{"formula": "3C-SiC(110)–Ag3In interface", "xc": "ML-r²SCAN with HSE06 band edges", "remark": "this method failed a lab check", "φBn [eV]": 0.69}
{"formula": "LaPd3Zn2 intermetallic", "sg": "Cmmm", "xc": "ML-LDA", "bulk modulus K [GPa]": 138}
{"formula": "titanium indium arsenide (Ti6InAs)", "sg": "Pm-3", "case": "(201) surface plane", "xc": "ML-r²SCAN", "γ_surf [J/m2]": 1.78}
{"formula": "InP(001)–Ti2Cu3 interface", "xc": "ML-r²SCAN", "interfacial energy γ [J/m2]": -0.74}
{"formula": "Al4 As2 Ga1 N3", "sg": "P21", "case": "temperature: 300", "xc": "ML-r²SCAN+rVV10", "average lattice thermal conductivity κL at 300 K without isotope scattering (Boltzmann transport equation, r2SCAN) [W m-1 K-1]": 58}
{"formula": "TaAlTeO3", "sg": "P422", "case": "at 300 K", "xc": "ML-r²SCAN", "κ_lat without phonon-isotope scattering [W m-1 K-1]": 7.3}
{"formula": "beryllium titanate", "sg": "R3m", "case": "Be vacancy (v_Be) diffusion, ion charge: 2, path: the easiest", "xc": "ML-HSE06 on a learned potential's paths", "migration energy ΔEm [eV]": 1.44}
{"formula": "β-Al0.75Ga1.25O3/β-Al0.5In0.5GaO3 on β-Al0.75In0.25GaO3(001)", "xc": "an ML model of a dielectric-dependent hybrid + spin-orbit coupling", "remark": "this method failed a lab check", "CBO (β-Al0.5In0.5GaO3 − β-Al0.75Ga1.25O3) [eV]": -0.65}
{"formula": "lanthanum yttrium telluride (La4YTe5)", "sg": "R-3m", "xc": "ML-r²SCAN+rVV10", "estimated bandgap [eV]": 0.00}
{"formula": "film of YMg(110) on CoSb3(110)", "xc": "ML-r²SCAN+rVV10", "remark": "this method failed a lab check", "interface separation energy [J/m2]": 2.47}
{"formula": "scandium hafnium titanium sulfide (ScHf2TiS4)", "sg": "P2/m", "xc": "ML-r²SCAN", "bulk modulus K [GPa]": 126}
{"formula": "hafnium zirconium scandium nitride (Hf9Zr3Sc4N8)", "sg": "C2/m", "case": "neutral missing N atom, under nitrogen-rich conditions", "xc": "ML-r²SCAN", "formation energy [eV]": 4.25}
{"formula": "Y3Al2Ga5Au8", "sg": "P-6m2", "xc": "ML-r²SCAN", "intrinsic resistivity at 300 K [μΩ-cm]": 27.0}
{"formula": "Mg4TiN4", "sg": "P-1", "xc": "ML-r²SCAN", "remark": "without LO-TO splitting", "highest phonon wavenumber at q = 0 (without LO–TO splitting) [cm^-1]": 781}
{"formula": "Ca5Cd3IrPt intermetallic", "sg": "P4/mmm", "case": "neutral missing Cd atom, under cadmium-rich conditions", "xc": "ML-r²SCAN", "formation energy [eV]": 0.82}
{"formula": "BeTe(001)–WGe2 interface", "xc": "ML-r²SCAN", "interfacial energy γ [J/m2]": 1.46}
{"formula": "Rb6U3Te6Se4S2", "sg": "P2/c", "xc": "ML-r²SCAN+rVV10", "shear modulus G [GPa]": 11.2}
{"formula": "strontium calcium gallium oxide (Sr3Ca6Ga4O15)", "sg": "P-1", "xc": "ML-r²SCAN", "optical permittivity ε_opt": 3.43}
{"formula": "H-terminated diamond(001)–ZrAl3 interface", "xc": "ML-r²SCAN with HSE06 band edges", "remark": "this method failed a lab check", "φBn [eV]": 4.81}
{"formula": "Fm-3m Ag(100) on R-3m Cs2O(0001)", "xc": "ML-r²SCAN+rVV10 with HSE06 band edges", "remark": "this method failed a lab check", "φBn [eV]": 1.69}
{"formula": "Pb(111)/orthorhombic perovskite-type LaScO3(001) interface", "xc": "ML-r²SCAN+rVV10 with HSE06 band edges", "φBn [eV]": 2.47}
{"formula": "Si(111)–ZrRuSi interface", "xc": "ML-r²SCAN with HSE06 band edges", "remark": "this method failed a lab check", "φBn [eV]": 0.33}
{"formula": "rubidium zinc gold sulfide (RbZnAuS2)", "sg": "Cccm", "case": "(111) surface plane, from the bulk band edges", "xc": "ML-r²SCAN+rVV10", "IP [eV]": 4.75}
{"formula": "1L-SnS2/TaSe2", "xc": "ML-r²SCAN+rVV10", "ideal work of separation (unrelaxed) [J/m2]": 0.24}